Estimates for ideal, clean interfaces

[estimated r2SCAN+rVV10] P6/mmm YCo5(0001) on C2/c BiVO4(11-1) (remark: this method failed a lab check: work of separation): work of separation = 1.76 J/m²
[estimated r2SCAN+rVV10] RuAl(110) on Ta2C(01−12) (anti-CdI2 structure) (remark: this method has passed no lab check, and failed one on pairs that react): work of separation = 3.96 J/m²
[estimated r2SCAN+rVV10] tetragonal Sr2TiO4(001) with a hexagonal VP(10-10) overlayer (remark: this method failed a lab check: work of separation): work of separation = 0.44 J/m²
[estimated r2SCAN+rVV10] orthorhombic Mo2C(101) with a monoclinic Ir4Si5(001) overlayer: work of separation = 4.6 J/m²
[estimated r2SCAN+rVV10] orthorhombic ZrGe(010) with a cubic YbIn(110) overlayer: work of separation = 1.95 J/m²
[estimated r2SCAN+rVV10] cubic HfMo2(110) with a hexagonal Sr(0001) overlayer: work of separation = 1.97 J/m²
[estimated r2SCAN+rVV10] rhombohedral Fe2O3(0001) with a hexagonal NbGe2(0001) overlayer (remark: this method failed a lab check: work of separation): work of separation = 2.13 J/m²
[estimated r2SCAN+rVV10] rhombohedral SrCN2(01-12) with a cubic GaP(110) overlayer: work of separation = 1.05 J/m²
[estimated r2SCAN+rVV10] cubic GaP(110) with a cubic YNiSb(110) overlayer: work of separation = 1.49 J/m²
[estimated r2SCAN+rVV10] Fm-3m NiSi2(111) on P42/mnm SnO2(100) (remark: this method failed a lab check: work of separation): work of separation = 1.81 J/m²
[estimated r2SCAN+rVV10] rhombohedral InF3(0001) with a tetragonal TiAl(101) overlayer (remark: this method failed a lab check: work of separation): work of separation = 2.28 J/m²
[estimated r2SCAN+rVV10] cubic NdSb(100) with a cubic CoSi(100) overlayer: work of separation = 2.33 J/m²
[estimated r2SCAN+rVV10] cubic Si(110) with a hexagonal MnAs(10-10) overlayer (remark: this method failed a lab check: work of separation): work of separation = 2.29 J/m²
[estimated r2SCAN+rVV10] Cd(0001)/LiCl(001) stack (remark: this method failed a lab check: a work of adhesion's change between two substrates): work of separation = 0.32 J/m²
[estimated r2SCAN+rVV10] orthorhombic AlGaN2(110) [wurtzite (10-10)] with a hexagonal Zr(10-10) overlayer (remark: this method failed a lab check: work of separation): work of separation = 3.74 J/m²
[estimated r2SCAN+rVV10] Nb(110)/β-gallia-type Ga2O3(010) stack (remark: this method failed a lab check: a work of adhesion's change between two substrates): work of separation = 3.37 J/m²
[estimated r2SCAN+rVV10] Pm-3m TbHg(100) on P63mc CdSe(11-20) (remark: this method failed a lab check: work of separation): work of separation = 2.11 J/m²
[estimated r2SCAN+rVV10] orthorhombic MoO3(100) with a hexagonal Zn(0001) overlayer (remark: this method failed a lab check: work of separation): work of separation = 0.73 J/m²
[estimated r2SCAN+rVV10] cubic Lu2Sn2O7(110) with an orthorhombic SrGd2O4(001) overlayer: work of separation = 1.64 J/m²
[estimated r2SCAN+rVV10] tetragonal MnPd(101) with an orthorhombic Ir3Si4(100) overlayer: work of separation = 3.41 J/m²
[estimated r2SCAN+rVV10] cubic Na2O(111) with a monoclinic HfSe3(10-1) overlayer: work of separation = 0.52 J/m²
[estimated r2SCAN+rVV10] La(111)/CoSi2(110) stack (remark: this method has passed no lab check, and failed one on pairs that react): work of separation = 3.12 J/m²
[estimated r2SCAN+rVV10] cubic SmRh(100) with a hexagonal Ti5Si3(10-10) overlayer: work of separation = 4.55 J/m²
[estimated r2SCAN+rVV10] rhombohedral RbErS2(10-14) with a cubic ZnTe(110) overlayer: work of separation = 0.4 J/m²